The following values are all machine-learning estimates of the named functional's results, rather than calculations or measurements. Some random noise has been added.

The surrogate r2SCAN+rVV10 functional places the relaxed work of adhesion for the interface between Ba(110) and MgO(001) (rock salt structure) containing 1.17 ML of N (remark: this method failed a lab check: a work of adhesion's change between two substrates) at 0.19 J/m2.
Going by surrogate HSE06, the neutral-state binding energy for the 1NN complex of Al on the Ge sublattice with H substituting for Ge in germanium should be about 0.6 eV.
As for C occupying one Si site in the first coordination shell of one Ni atom in an interstitial position in SiGe, the pairing energy (isolated neutral defects minus neutral pair, positive if bound) with surrogate HSE06 comes out at 0.19 eV.
In surrogate HSE06, the pair dissociation energy (energy needed to split the neutral pair into isolated neutral defects) associated with zinc-blende ZnSe containing Ru on the Zn sublattice and As occupying one Se site as nearest neighbours is 2.9 eV.
For the Ti interstitial at the interface between Ti2Cu3 and Si(110) (remark: an idealized interface), the segregation energy per atom (most stable interface position minus a position inside the semiconductor) expected from surrogate r2SCAN is -1.8 eV.
The value we adopt for the surrogate r2SCAN work of separation after relaxation of Pt(001)/SrF2(111) (fluorite structure) with 2.6e14 O atoms per square centimetre between film and substrate (remark: not checked against measurements) is 0.3 J/m².
Method: surrogate HSE06; property: total cluster binding energy; structure: a vacancy whose nearest neighbours include two Sn and one S in Si (Fd-3m) (remark: all defects neutral); value: about 4.4 eV.
The predicted solute segregation energy (energy with the dopant at its preferred interface site less that with it in the semiconductor) for the Er (hcp)/Si(110) interface with an extra Mn atom between lattice sites (remark: an idealized interface), using surrogate r2SCAN, is -2.55 eV.
With the surrogate r2SCAN functional, the relaxed separation energy per unit area for Ca(001) on ScB2(10-11) (aluminium diboride structure) with H impurities at 2.4e14 cm⁻² trapped beneath the film (remark: not checked against measurements) works out to 1.4 J/m2.
Estimated pair binding energy for interstitial Ta and an extra S atom between lattice sites on neighbouring sites in wurtzite BeO (remark: all defects neutral) (surrogate HSE06): 5.13 eV.
When Ir(111) on RuB2(110) (ruthenium diboride structure) with 9.1 atoms of C per square nanometre where the two meet (remark: this method has passed no lab check, and failed one on pairs that react) is treated with surrogate r2SCAN+rVV10, the relaxed separation energy per unit area is about 3.5 J/m².
The short answer is that the surrogate HSE06 association energy (energy released on pairing, with all species neutral) for one Al atom in place of a host Ti atom with interstitial Zr as its nearest neighbour in TiO2 (P42/mnm) is 3.91 eV.
Next is Zn at an interstitial site located at the Si(110)/PdGa5 boundary (remark: an idealized interface), where surrogate r2SCAN puts the segregation energy (dopant energy at the best interface site minus that inside the semiconductor) at -2.3 eV.
With exchange and correlation described by surrogate HSE06, the association energy (energy released on pairing, with all species neutral) for the Cl_O substitutional defect in the first coordination shell of one Ba atom in place of a host Zn atom in wurtzite ZnO is about 0.3 eV.
The best-site segregation energy for Sn on the Si sublattice at the interface between PdSn3 and Si(001) (remark: an idealized interface), according to surrogate r2SCAN, is -0.85 eV.
Using surrogate r2SCAN, we find that the film-substrate work of separation (including relaxation, with the impurity remaining on the surface where it is more stable) for Bi(0001) bonded to Ti-ended TiB2(0001) (aluminium diboride structure) with an amount of Cl equivalent to 1.43 ML in between (remark: not checked against measurements) is 0.05 J/m².
Turning to an overlayer of Ta(110) on tetragonal zirconia-type ZrO2(101) with 1.3e15 atoms/cm² of C at the buried interface (remark: this method failed a lab check: a work of adhesion's change between two substrates), the surrogate r2SCAN+rVV10 relaxed separation work (lower of the values for leaving the impurity on the film or on the substrate) amounts to 0.4 J/m2.
The short answer is that the surrogate HSE06 defect-pair binding energy for the nearest-neighbour configuration of an interstitial Cu atom and the O_i defect in Ge (Fd-3m) (remark: all defects neutral) is about 0.9 eV.
